Machine-learning estimates, not calculations

W5Si3(101) (I4/mcm) deposited on TiGa3(101) (I4/mmm)
functional: estimated r²SCAN+rVV10
work of separation: 4.16 J/m²